Compound  Theory  Remark  Electron Schottky barrier [eV]
TiSi2(010) [Cmcm]/MoSe2(0001)  ML-r2SCAN+rVV10 with HSE06 band edges  this method failed a lab check  0.43
Pm-3m Ti3AlN(100) on Fm-3m HfO2(110)  ML-r2SCAN+rVV10 with HSE06 band edges  this method failed a lab check  1.14
Cu3Al(001)/InAsO4(112) [Cmcm]  ML-r2SCAN+rVV10 with HSE06 band edges  this method failed a lab check  0.19
TaAs2(100)/SrO(100)  ML-r2SCAN+rVV10 with HSE06 band edges  this method failed a lab check  1.86
Fm-3m TiN(100) on I4/mmm K2HgO2(001)  ML-r2SCAN+rVV10 with HSE06 band edges  this method failed a lab check  1.10
Pnma Co2Si(101) on P42/nmc ZrO2(101), fit 3  ML-r2SCAN+rVV10 with HSE06 band edges  this method failed a lab check  1.88
Al(100)/CuScO2(11-20)  ML-r2SCAN+rVV10 with HSE06 band edges  this method failed a lab check  1.30
Nb3B2(110)/Cu2ZnGeSe4(001)  ML-r2SCAN+rVV10 with HSE06 band edges  this method failed a lab check  0.39
Ni(100)/AlInN2(010) [wurtzite (10-10)]  ML-r2SCAN+rVV10 with HSE06 band edges  this method failed a lab check  0.81
DyH2(110)/InGaSb2(112) [zincblende (110)]  ML-r2SCAN+rVV10 with HSE06 band edges  this method failed a lab check; 4f levels left out  -0.07
Ti3O(10-10)/cubic GeTe(111)  ML-r2SCAN+rVV10 with HSE06 band edges  this method failed a lab check  0.17
NiS(02-21)/AlGaAs2(100) [zincblende (110)], coincidence cell 2  ML-r2SCAN+rVV10 with HSE06 band edges  this method failed a lab check  1.13